Surrogate-model predictions (not simulated directly):

crystal	symmetry	system	method	remark	result
BP(110) covered by ZrVSi	-	-	ML-r²SCAN with HSE06 band edges	this method failed a lab check	electron barrier height 1.30 eV
SbRhO₃	Pnma	-	ML-DFT (r2SCAN)	-	ion-clamped dielectric constant 10.4
Ta (tantalum)	Im-3m	dilute V solute	ML-DFT (r2SCAN)	-	heat of solution with respect to the pure elemental solute 0.31 eV
Tl₂TiO₃	C2/c	carriers: electrons	ML-HSE06 with spin-orbit coupling where it matters, over all directions	-	CBM effective mass 0.70 m0
MoSb₂O₆	P4₂/mnm	Mo and Sb on each other's sites, charge: 0	ML-r²SCAN+U	-	formation energy of a pair of neighbouring anti-site defects 0.30 eV
SbMo₃N₅	P3m1	-	ML-DFT (r2SCAN)	-	predicted band-gap energy 0.00 eV
YOF (yttrium oxyfluoride)	P4/nmm	substitutional Mn impurity at the Y site	ML-r²SCAN with HSE06 band edges	further charges may be stable	donor level (0/+1) above Ev 1.89 eV
BaSe (barium selenide)	R3m	-	ML-r²SCAN+rVV10	-	predicted band-gap energy 2.35 eV
CaZr₄Ru₅ (103) surface	P4/mmm	-	ML-DFT (r2SCAN)	-	E_vac − EF 3.69 eV
Y₃CoInS₇	P6₃	-	ML-DFT (r2SCAN)	-	predicted band-gap energy 0.73 eV
amorphous Zr88Fe12 oxynitride with 23% N	-	-	ML-r²SCAN with HSE06's shift	a learned potential made the glass; this method failed a lab check	predicted optical gap E_opt from Tauc extrapolation 3.43 eV
Ca₂CSeO₆	Cc	-	ML-DFT (r2SCAN)	-	CBM effective mass 2.9 m0